# Estimates from a network trained on simulations for materials that may not exist (not calculations)

BaNbO3(110)/P2O5(100) by ML-r2SCAN+rVV10 with HSE06 band edges (remark: this method failed a lab check) => electron barrier 1.40 eV
Fm-3m Yb(111) on Pnma BaSi2O5(100) by ML-r2SCAN+rVV10 with HSE06 band edges (remark: this method failed a lab check) => electron barrier 0.60 eV
Pt(100)/SrTe(100) by ML-r2SCAN+rVV10 with HSE06 band edges (remark: this method failed a lab check) => electron barrier 0.84 eV
PtCoO2(0001)/Si2N2O(110) by ML-r2SCAN+rVV10 with HSE06 band edges (remark: this method failed a lab check) => electron barrier 4.10 eV
Nb2AlC(0001)/trigonal Si3N4(10-10) by ML-r2SCAN+rVV10 with HSE06 band edges (remark: this method failed a lab check) => electron barrier 3.69 eV
P4/nmm ZrSiSe(001) on P-6m2 InSe(0001) by ML-r2SCAN+rVV10 with HSE06 band edges (remark: this method failed a lab check) => electron barrier 0.29 eV
Hf3Ge2(111)/SnNb2O6(001) by ML-r2SCAN+rVV10 with HSE06 band edges (remark: this method failed a lab check) => electron barrier 0.39 eV
HfTe5(010)/BeF2(10-11) by ML-r2SCAN+rVV10 with HSE06 band edges (remark: this method failed a lab check) => electron barrier 3.41 eV